Calculated results with some random noise added

alpha-Al2O3 (R-3c), Ca on Al's site next to Ti on Al's site by approximate HSE06 -> binding energy (positive if they attract) (Ca_Al(-1) + Ti_Al(+1) → Ca_Al–Ti_Al(0)) 0.69 eV
polar orthorhombic HfO2 (No. 29), oxygen interstitial next to an oxygen interstitial by approximate HSE06 (remark: the host may rearrange around O_i(+2)) -> binding energy (positive if they attract) (Fermi level at the host's own trapped hole's level) -0.5 eV
ordered Hf0.5Zr0.5O2 (No. 7), tantalum substituting for hafnium next to lanthanum substituting for zirconium, modeled as an ordered alloy by approximate HSE06 -> binding energy (positive if they attract) (La_Zr(0) + Ta_Hf(+1) → La_Zr–Ta_Hf(+1)) 0.49 eV
BN (No. 216), boron vacancy next to beryllium substituting for boron by approximate HSE06 (remark: Be_B–v_B(-4) may not be converged; Be_B–v_B can rearrange into a lower defect; v_B(-3) may not be converged) -> binding energy (positive if they attract) (Fermi level at the conduction band's bottom) -2.75 eV
Si2N2O (No. 36), hydrogen at an interstitial site next to hydrogen at an interstitial site by approximate HSE06 -> binding energy (positive if they attract) (between neutral defects) 4.06 eV
rhombohedral LaAlO3 (R-3c), F on O's site next to F on O's site by approximate HSE06 -> binding energy (positive if they attract) (Fermi level at the valence band's top) -0.39 eV
wurtzite GaN (No. 186), manganese substituting for gallium next to aluminum substituting for gallium by approximate HSE06 -> binding energy (positive if they attract) (Al_Ga(0) + Mn_Ga(0) → Al_Ga–Mn_Ga(0)) 0.21 eV
tetragonal SrTiO3 (No. 140), oxygen vacancy next to niobium substituting for titanium by approximate HSE06 (remark: sensitive to the host's soft mode; the perfect host can distort, which the reference lacks) -> binding energy (positive if they attract) (Nb_Ti(+1) + v_O(+2) → Nb_Ti–v_O(+3)) -0.65 eV
4H-SiC, phosphorus substituting for silicon next to beryllium substituting for silicon by approximate HSE06 -> binding energy (positive if they attract) (Be_Si(-2) + P_Si(+1) → Be_Si–P_Si(-1)) 0.82 eV
beta-Ga2O3 (No. 12), oxygen interstitial next to titanium substituting for gallium by approximate HSE06 -> binding energy (positive if they attract) (Ti_Ga(+1) + O_i(0) → Ti_Ga–O_i(+1)) 0.06 eV
diamond cubic Si, substitutional indium next to substitutional gold by approximate HSE06 -> binding energy (positive if they attract) (Au_Si(+1) + In_Si(0) → Au_Si–In_Si(+1)) 1.57 eV
rutile SnO2 (No. 136), indium substituting for tin next to fluorine substituting for oxygen by approximate HSE06 -> binding energy (positive if they attract) (F_O(+1) + In_Sn(0) → F_O–In_Sn(+1)) 0.46 eV